A fitted model's guesses for known or invented materials:

Sc2Mn2SiO12 in P-1, triclinic by ML-r2SCAN+rVV10 shifted to the HSE06 gap -> absorption threshold for vertical transitions at α = 1 μm⁻¹ 2.48 eV
IrScBaS6 in P312, trigonal by ML-r2SCAN shifted to the HSE06 gap -> absorption threshold for vertical transitions at α = 1 μm⁻¹ 1.23 eV
InBi2O4Cl in P4/mmm, tetragonal by ML-r2SCAN+U shifted to the HSE06 gap -> absorption threshold for vertical transitions at α = 1 μm⁻¹ 3.38 eV
InMgKCl4 in P21/m, monoclinic by ML-r2SCAN+U+rVV10 shifted to the HSE06 gap -> absorption threshold for vertical transitions at α = 1 μm⁻¹ 4.63 eV
Ag3LaV2O8 in P-3m1 by ML-r2SCAN shifted to the HSE06 gap -> absorption threshold for vertical transitions at α = 1 μm⁻¹ 4.10 eV
Cr2NiZn2O6 in P2, monoclinic by ML-r2SCAN+U shifted to the HSE06 gap -> absorption threshold for vertical transitions at α = 1 μm⁻¹ 4.19 eV
K3CrC6P6 in P21/c, monoclinic by ML-r2SCAN shifted to the HSE06 gap -> absorption threshold for vertical transitions at α = 1 μm⁻¹ 2.88 eV
Al2SnS4 in P4/n by ML-r2SCAN+rVV10 shifted to the HSE06 gap -> absorption threshold for vertical transitions at α = 1 μm⁻¹ 2.82 eV
K3BiCr2O6 in C2/m by ML-r2SCAN+U shifted to the HSE06 gap -> absorption threshold for vertical transitions at α = 1 μm⁻¹ 3.81 eV
ThAgKSe3 in Cmce, orthorhombic by ML-r2SCAN+rVV10 shifted to the HSE06 gap -> absorption threshold for vertical transitions at α = 1 μm⁻¹ 2.92 eV
Mg3HgS4O16 in P-4m2, tetragonal by ML-r2SCAN shifted to the HSE06 gap -> absorption threshold for vertical transitions at α = 1 μm⁻¹ 5.14 eV
Bi2TeSeCl2 in Pm by ML-r2SCAN+rVV10 shifted to the HSE06 gap -> absorption threshold for vertical transitions at α = 1 μm⁻¹ 2.21 eV
Mo2H4C5N5O2 in I-4m2, tetragonal by ML-r2SCAN+rVV10 shifted to the HSE06 gap -> absorption threshold for vertical transitions at α = 1 μm⁻¹ 2.02 eV
Sb2TeSeCl2 in Pm, monoclinic by ML-r2SCAN shifted to the HSE06 gap with spin–orbit coupling -> absorption threshold for vertical transitions at α = 1 μm⁻¹ 1.48 eV
UTiBa2O6 in Fm-3m, cubic by ML-r2SCAN+U shifted to the HSE06 gap -> absorption threshold for vertical transitions at α = 1 μm⁻¹ 2.07 eV
C7H16AgN3O4 in Cc by ML-r2SCAN+rVV10 shifted to the HSE06 gap -> absorption threshold for vertical transitions at α = 1 μm⁻¹ 5.57 eV
C8H2Br3NO4Pb in P31, trigonal by ML-r2SCAN+rVV10 shifted to the HSE06 gap -> absorption threshold for vertical transitions at α = 1 μm⁻¹ 3.95 eV
GdYO2I2 in P4mm by ML-r2SCAN+rVV10 shifted to the HSE06 gap -> absorption threshold for vertical transitions at α = 1 μm⁻¹ 4.56 eV
FeCdF5 in P21/c, monoclinic by ML-r2SCAN+U shifted to the HSE06 gap -> absorption threshold for vertical transitions at α = 1 μm⁻¹ 5.15 eV
C16H12O2S in P-1, triclinic by ML-r2SCAN+rVV10 shifted to the HSE06 gap -> absorption threshold for vertical transitions at α = 1 μm⁻¹ 3.67 eV
BaThP2O8 in C2/c, monoclinic by ML-r2SCAN shifted to the HSE06 gap -> absorption threshold for vertical transitions at α = 1 μm⁻¹ 7.29 eV
WY2SrO7 in P2/c, monoclinic by ML-r2SCAN shifted to the HSE06 gap -> absorption threshold for vertical transitions at α = 1 μm⁻¹ 4.74 eV
CdZnBaCl6 in P-31c, trigonal by ML-r2SCAN+rVV10 shifted to the HSE06 gap -> absorption threshold for vertical transitions at α = 1 μm⁻¹ 5.75 eV
MgCa2O9P2 in Pnma, orthorhombic by ML-r2SCAN+U shifted to the HSE06 gap -> absorption threshold for vertical transitions at α = 1 μm⁻¹ 6.29 eV